Machine-learning estimates, not calculations

[ML-estimated r2SCAN+rVV10] half-Heusler TaRuSb (110) on top of vacancy-ordered double perovskite Cs2ZrCl6 (110): work of separation = 0.47 J m-2